Estimates for ideal, clean interfaces

According to surrogate r2SCAN+rVV10, orthorhombic Pd₇Se₄(100) covered by hexagonal Ti(0001) has an ideal work of separation of 4.1 J m⁻².